# Output of a DFT surrogate (not first-principles results)

Dy$_{3}$CuGeSe$_{7}$ in P6$_{3}$, Zr$_{Dy}$ | ML-DD-RSH-CAM (remark: further charges may be stable; 4f levels left out) | charge-state transition level (+1/0) referenced to the VBM 1.79 eV
P4/nmm CaHCl(001) on Fm$\bar{3}$m Rb$_{2}$Se(110) | ML-r²SCAN+rVV10 (remark: this method failed a lab check) | work of separation per unit area 0.22 J m⁻²
HfTe$_{2}$/BiOI monolayer contact | ML-r²SCAN+rVV10 | unrelaxed separation energy per unit area 0.21 J m⁻²
Y$_{6}$CrBiSb$_{13}$ in Cmme, single Sb ↔ Cr site swap, charge: 0 | ML-r²SCAN+rVV10 | antisite pair formation energy (nearby sites) 2.09 eV